README: all listed values are machine-learned estimates of what the stated method would give and should not be cited as calculations or measurements. Some random noise has been added.

Within surrogate HSE06 hybrid DFT, the binding energy (positive if they attract) (between neutral defects) for a pair made of interstitial vanadium and interstitial Cu in ZB InP comes to 0.4 eV.
Next is the interface between Ru (0001) and LiAlO₂ (100) (γ-LiAlO2 type) containing 2.1 chlorine atoms per square nanometre (remark: not checked against measurements), where surrogate r2SCAN meta-GGA puts the interfacial work of separation (both surfaces relaxed, impurity retained by the one that binds it more strongly) at 0.2 J m⁻².
Based on surrogate r2SCAN+rVV10, the relaxed film-substrate work of separation for the interface between AgMg (110) and ZrO₂ (111) (baddeleyite structure) containing oxygen at a coverage of 2/3 ML (remark: this method failed a lab check: a work of adhesion's change between two substrates) is estimated at 1.54 J m⁻².
The entry for the Cl–Pt complex (Cl_O–Pt_i) in MgO records the surrogate HSE06 hybrid DFT Eb for neutral pair from neutral constituents (energy cost of separating the pair) as 0.6 eV.
Here the segregation energy for substitutional magnesium on the Ge site at the buried interface of VRh₃-covered Ge (001) (remark: an idealized interface) is given by surrogate r2SCAN meta-GGA as about -1.7 eV.
The surrogate r2SCAN+rVV10 value of the relaxed film-substrate work of separation for the Cr (110)/NiGe (011) (MnP type) junction incorporating fluorine at a dose of 1.1e15 cm^-2 (remark: this method has passed no lab check, and failed one on pairs that react) is about 0.5 J m⁻².
If surrogate HSE06 hybrid DFT is used for Bi on Al's site next to Na on La's site in rhombohedral LaAlO3 (R-3c), the resulting E_bind (neutral pair from neutral constituents, > 0 is attractive) is 5.42 eV.
Evaluating the interfacial segregation energy (energy at the preferred interface site, taking the semiconductor interior as zero) for the Co_i defect at the boundary between Si (111) and a film of Ti₂In₅ (relaxed from COD 7222709) (remark: an idealized interface) with surrogate r2SCAN meta-GGA gives -2.2 eV.
The surrogate r2SCAN meta-GGA prediction for the dopant segregation energy of antimony at a site normally held by Si at the junction of a-B₀.₉Hf₀.₁O₁.₅₅ and Si (001) (remark: an idealized interface; a learned potential made the glass) is -0.8 eV.
Based on surrogate r2SCAN meta-GGA, the film-substrate work of separation (including relaxation, with the impurity remaining on the surface where it is more stable) for the Ir (111)/Na₂O (111) (antifluorite type) stack with 5.8 chromium atoms per square nanometre between the layers (remark: not checked against measurements) is estimated at 2.4 J m⁻².
Entry for a layer of Pd (001) on a substrate of RuO₂ (100) (rutile type) with manganese at 8.4 atoms per nm² sandwiched between them (remark: not checked against measurements): surrogate r2SCAN meta-GGA work of separation = 2.3 J m⁻².
Using surrogate HSE06 hybrid DFT, we find that the binding energy (cost of moving the two defects far apart, all species neutral) for one silicon atom in place of a host S atom and an adsorbed zirconium atom side by side in ML WS₂ is 2.8 eV.
Turning to Mn_{i}-Bi_{Ge} in α-Ge, the surrogate HSE06 hybrid DFT binding energy (positive if they attract) (between neutral defects) amounts to 0.3 eV.
With surrogate r2SCAN+rVV10, the relaxed work of separation (impurity left on the energetically preferred surface) for Ag (111)/Mo-terminated Mo₃Si (001) (A15 type) with zirconium at an areal density of 2.8 nm^-2 between film and substrate (remark: this method has passed no lab check, and failed one on pairs that react) is 2.43 J m⁻².
